Calculated results with some random noise added

According to approximate HSE06 hybrid DFT, a complex of a substitutional Ti impurity at the Si site and a vacancy on the C sublattice (Ti_Si–V_C) in 4H-SiC has an E_bind for Ti_Si[0] + V_C[2−] -> (Ti_Si-V_C)[2−] (energy released on pairing) of 3.31 eV.
According to approximate HSE06 hybrid DFT, a complex of a substitutional C impurity at the Al site and a substitutional Zn impurity at the Al site (C_Al–Zn_Al) in α-Al2O3 has an E_bind for C_Al[2+] + Zn_Al[0] -> (C_Al-Zn_Al)[2+] (energy released on pairing) of 0.65 eV.
According to approximate HSE06 hybrid DFT, Al on Si's site next to interstitial H in diamond cubic Si (space group Fd-3m) has an E_bind for neutral defects (energy released on pairing) of 1.82 eV.
At the approximate HSE06 hybrid DFT level, a complex of a substitutional Fe impurity at the Ga site and a substitutional Ge impurity at the Ga site (Fe_Ga–Ge_Ga) in wurtzite GaN (space group P6_3mc, no. 186) shows an E_bind for neutral defects (energy released on pairing) of 1.43 eV.
According to approximate HSE06 hybrid DFT, a complex of a substitutional Sc impurity at the Hf site and a substitutional Ti impurity at the Hf site (Sc_Hf–Ti_Hf) in baddeleyite-type HfO2 (remark: the host may rearrange around Sc_Hf(+1)) has an E_bind for Sc_Hf[+] + Ti_Hf[+] -> (Sc_Hf-Ti_Hf)[2+] (energy released on pairing) of 0.26 eV.
According to approximate HSE06 hybrid DFT, a complex of a substitutional Mg impurity at the Si site and a substitutional Sn impurity at the Si site (Mg_Si–Sn_Si) in α-quartz SiO2 (remark: the host may rearrange around Mg_Si–Sn_Si(0); the host may rearrange around Mg_Si(0)) has an E_bind for Mg_Si[0] + Sn_Si[0] -> (Mg_Si-Sn_Si)[0] (energy released on pairing) of 1.24 eV.